Surrogate-model predictions

monoclinic hafnium oxide (space group P2_1/c), Li at an interstitial site next to a W atom occupying a Hf lattice site (Li_i–W_Hf) / estimated DFT-HSE06 (remark: shallow levels aren't counted) / transition level above valence band (+2/+1) 3.27 eV
baddeleyite (zirconia), Li at an interstitial site next to a Cu atom occupying a Zr lattice site (Li_i–Cu_Zr) / estimated DFT-HSE06 (remark: shallow levels aren't counted) / transition level above valence band (-1/-2) 2.7 eV